ML-r2SCAN+rVV10 predicts that Cl1 Hf1 S2 Tl1 (space group P1̄, no. 2) has an effective hole mass of 0.85 m0.